Predictions of a model fitted to DFT for known or invented materials:

When Ir2O7Si in No. 17 is calculated with ML-r²SCAN+rVV10, the formation energy is -1.4 eV/atom.
We ran ML-DFT-r2SCAN on Au3Ca deposited on a-HfSiO4 (remark: a learned potential made the glass; this method failed a lab check) and found that its effective work function is 3.9 eV.
We ran ML-DFT-r2SCAN on the (210) surface plane of In15Mg4Sn in No. 123 and found that its surface energy is 0.4 J/m2.
When the Ca vacancy (VCa) in Ca4Ge4O11 in No. 1 is calculated with ML-r²SCAN+rVV10 with HSE06 band edges (remark: further charges may be stable), the transition level above valence band (0/-1) is 0.5 eV.
We ran ML-HSE06 with spin–orbit coupling on In0.125Ga0.875As0.1875Sb0.8125/In0.1875Ga0.8125P on AlAs0.125Sb0.875(001) (remark: this method failed a lab check) and found that its electron barrier from the first layer into the second is -0.2 eV.
We ran ML-DFT-r2SCAN on the (10-11) surface of TiSb in P63/mmc and found that its work function is 3.8 eV.
We ran ML-r²SCAN+rVV10 on In7Li3P8 in No. 119 and found that its shear modulus is 30 GPa.
When the interface between NiB and 3C-SiC(110) is calculated with ML-DFT-r2SCAN, the interface energy is 1.8 J/m².
We ran ML-r²SCAN+rVV10 on the (10-10) surface plane of La2Ru6ScSi6 in No. 187 and found that its work function is 3.9 eV.
We ran ML-DFT-HSE06 on CdO8Pa2Pu in No. 119 and found that its static dielectric constant is 28.
We ran an ML model of a learned potential on a-SiO2–Ta2O5–Al2O3 (64.9 mol% SiO2, 27 mol% Ta2O5, 8.1 mol% Al2O3) and found that its density is 4.1 g/cm³.
When the neutral Cs vacancy (VCs) in CsO6PuU in No. 74 (Cs-rich conditions) is calculated with ML-DFT-r2SCAN, the formation energy is 4.4 eV.
We ran ML-DFT-HSE06 on the (11-2) surface plane of CaHfO8P2 in No. 12 (from the bulk band edges) and found that its ionization potential is 8.9 eV.
When 1L InSe/Ir(110) is calculated with ML-r²SCAN+rVV10 with HSE06 band edges (remark: this method failed a lab check), the electron barrier is 0.7 eV.
We ran ML-r²SCAN with hybrid band edges on an a-TbGaO3/GaAs stack (remark: a learned potential made the glass; this method failed a lab check; 4f levels left out) and found that its electron barrier is 1.1 eV.
We ran ML-r²SCAN+rVV10 with HSE06 band edges on a film of ZnSb(100) on YF3(010) and found that its valence offset (film less substrate) is 5.9 eV.
We ran ML-DFT-r2SCAN on Li2Rb2SnTe4 in No. 42 and found that its electronic permittivity by r2SCAN is 5.2.
When 1L Bi2Se3/WSi2(110) is calculated with ML-r²SCAN+rVV10, the unrelaxed work of separation is 1.5 J/m².
When amorphous C52Si48 at 1.337 g/cm³ is calculated with ML-r²SCAN+rVV10 (remark: a learned potential made the glass), the formation energy is 0.4 eV/atom.
We ran ML-r²SCAN+rVV10 on a-Si14Se86 (at.%) (remark: a learned potential made the glass) and found that its Young's modulus is 11 GPa.
We ran ML-r²SCAN on a learned potential's paths on Sc diffusing interstitially in F7ScV in No. 63 (ion charge: 2, path: the easiest) and found that its migration barrier is 1.5 eV.
When AsBaSr in No. 129 is calculated with ML-r²SCAN+rVV10, the shear modulus is 14 GPa.
We ran ML-r²SCAN+rVV10 on Rh(111) on Zr-ended ZrB2(0001) (aluminium diboride structure) (remark: this method failed a lab check) and found that its work of separation is 5.9 J/m².
We ran ML-r²SCAN+rVV10 on Ga2HfI6 in No. 148 and found that its electron effective mass is 1.7 m_e.
We ran ML-DFT-r2SCAN on O3Sn2Sr in No. 62 and found that its electron effective mass is 0.6 m_e.
When AlZn3Fe15Ge in P4/mmm is calculated with ML-DFT-r2SCAN, the plasma frequency is 4.5 eV.
When C2SSiZr4 in No. 187 is calculated with ML-vdW-DF-cx, the estimated band gap is 0.0 eV.
We ran ML-r²SCAN+rVV10 on bilayer ThNI (remark: this method failed a lab check) and found that its work of separation is 0.28 J/m².
When the neutral Se vacancy (VSe) in S11Se6W9 in No. 12 (Se-rich conditions) is calculated with ML-DFT-r2SCAN, the formation energy is 2.9 eV.
We ran ML-DFT-HSE06 on K2SiF6 in P63mc and found that its electronic permittivity is 1.9.
We ran ML-DFT-r2SCAN on Zr5TaCo4 in P4/mmm and found that its formation energy is -0.2 eV/atom.
When AgCl6Na2Sc in No. 146 is calculated with ML-r²SCAN+rVV10, the hole mass is 6 m_e.